Predictions of a model fitted to DFT for materials that may not exist:

Calculations on the β-Ga2O3(100)/Gd3Si5 interface with ML-r2SCAN yield an interface energy E_int of -2.90 J/m2. Calculations on Se-site As (AsSe) in triclinic Dy2MgSe3S3 in P-1, #2 with ML-r²SCAN with HSE06 band edges (remark: further charges may be stable; 4f levels left out) yield a transition level ε(+/0) measured from the VBM of 0.43 eV. Calculations on beta-HCoO2 with ML-HSE06 yield a high-frequency relative permittivity of 5.07. With ML-r²SCAN+rVV10, we obtain for tetragonal LiAuO in I4/mmm, #139 a compression modulus of 73 GPa. With an ML model of a dielectric-dependent hybrid+SOC, we obtain for the junction between PbZrxTi1−xO3 (x = 0.25) and SrZrxTi1−xO3 (x = 0.25), strained to KTaO3 (001) (remark: this method failed a lab check) a CBO (SrZr0.25Ti0.75O3 relative to PbZr0.25Ti0.75O3) of 0.23 eV. Calculations on hexagonal CaMg3Pd2 in P6/mmm, #191 with ML-r2SCAN yield a modulus of rigidity of 26.7 GPa. Calculations on the (122) surface of Cs2UO4 in Pmn21 with an ML model of the study of adsorption in HSE06 (starting from r²SCAN's structures) yield a DFT-HSE06 adsorption energy of atomic carbon of 4.51 eV. With ML-r²SCAN+rVV10, we obtain for orthorhombic MnHf8Te6 in Pmmn, #59 a modulus of rigidity of 41.6 GPa. Calculations on the Nb3SiTe6 bilayer with ML-r²SCAN+rVV10 (remark: this method failed a lab check) yield an interlayer separation energy of 0.360 J/m2. Calculations on the V(110)/K-terminated KMgF3(001) interface with ML-r²SCAN+rVV10 with HSE06 band edges yield an n-SBH of 3.02 eV. With ML-r²SCAN+rVV10, we obtain for orthorhombic CsK2Li3Gd6Se8S4 in Cmcm, #63 a formation energy per atom of -2.03 eV atom⁻¹. Calculations on single-layer ZrS3 supported on graphite with ML-r²SCAN+rVV10 yield an ideal work of separation (unrelaxed) of 0.32 J/m2. With ML-r²SCAN with HSE06's shift, we obtain for Si0.64As0.14Sb0.06Se0.16 glass (remark: a learned potential made the glass; this method failed a lab check) an estimated band gap energy by the Tauc method of 1.21 eV. With ML-r2SCAN, we obtain for a neutral vacancy on the S sublattice (VS) in hexagonal InZr3S2 in P63/mmc, #194 (sulfur chemical potential at its upper limit) a formation energy of 3.96 eV. With ML-r2SCAN, we obtain for Ba2La2Se5 in Cmc21 a formation energy per atom of -2.34 eV atom⁻¹. With ML-HSE06, we obtain for Si0.42La0.4Sc0.18O1.71 glass (remark: a learned potential made the glass) an estimated band gap including tail states of 5.67 eV. With ML-r²SCAN+rVV10, we obtain for tetragonal Th5BAs4 in I4/m, #87 a compression modulus of 107 GPa. Calculations on monoclinic Y11MnW12O48 in P2/m, #10 with ML-r²SCAN+U yield a formation energy per atom of -2.91 eV atom⁻¹. With ML-r²SCAN+rVV10 with HSE06 band edges, we obtain for HgI2(001) [P42/nmc] deposited on AlInP2(100) [P-4m2] [zincblende (110)] a VBO (HgI2 relative to AlInP2) of -0.63 eV. With ML-r2SCAN, we obtain for orthorhombic Sm3PO7 in C2221, #20 a static εr of 16.7. Calculations on Sr-site Li (LiSr) in gamma-Sr2GeSe4 with ML-DD-RSH-CAM (remark: further charges may be stable) yield a transition level ε(0/-) measured from the VBM of 0.70 eV. Calculations on the junction between AlxGa1−xAs (x = 0.4375) and GaAs1−xPx (x = 0.1875), strained to Si0.59375Ge0.40625 (001) with ML-HSE06+SOC (remark: this method failed a lab check) yield a CBO (GaAs0.8125P0.1875 relative to Al0.4375Ga0.5625As) of -0.10 eV. With ML-r2SCAN, we obtain for orthorhombic Sc2ZnP in Amm2, #38 (remark: without LO-TO splitting) a highest-frequency Γ mode without LO–TO splitting of 314 1/cm. With ML-r2SCAN, we obtain for the (100) surface of Mg3MnCrSn3Rh12 in Cm a surface energy γ of 1.83 J/m2. With ML-r²SCAN+rVV10, we obtain for single-layer PtS2 supported on Mg(0001) an ideal work of separation (unrelaxed) of 2.00 J/m2. With ML-r2SCAN, we obtain for the Ga2AsP(001)/Er3Si5 interface an interface energy E_int of -0.06 J/m2. With ML-r2SCAN, we obtain for monoclinic CoRuSb4 in P2/m, #10 (remark: without LO-TO splitting) a highest-frequency Γ mode without LO–TO splitting of 251 1/cm. Calculations on O-site N (NO) in tetragonal Zn2TiO4 with ML-r²SCAN with HSE06 band edges (remark: further charges may be stable) yield a transition level ε(+/0) measured from the VBM of 1.19 eV. With ML-r²SCAN+rVV10 with HSE06 band edges, we obtain for the Rh(001)/MgCO3(10−14) interface an n-SBH of 2.97 eV. With ML-r²SCAN with HSE06's shift, we obtain for Si0.62Ti0.25Zr0.13O2 glass (remark: a learned potential made the glass; this method failed a lab check) an estimated band gap energy by the Tauc method of 4.72 eV. Calculations on Fe2ReNi5F18 in P-1 with ML-r²SCAN+U, with HSE06's ε∞ yield a static εr of 6.00. Calculations on trigonal Hg2H2O in P-3m1, #164 with ML-r2SCAN yield an average electron effective mass of 0.224 m0.